Q: What does ML-HSE06+D3 give for the neutral Se vacancy in LuSiSe₃ [R3̄] (Se-rich growth conditions)?
A: The formation energy is 3.30 eV.

Q: What does ML-r2SCAN+rVV10 give for InOI [P4/nmm] (remark: without LO-TO splitting)?
A: The highest zone-center phonon is 529 cm-1.

Task: estimate the ML-r2SCAN result for a single Zn ↔ Nb site swap in TaNbZn₂O₇ [Fmm2] (charge: 0).
Answer: energy to exchange two nearby atoms 1.08 eV

Task: estimate the ML-HSE06 result for CrMn(SeO4)2 [C2/m].
Answer: electronic permittivity 3.27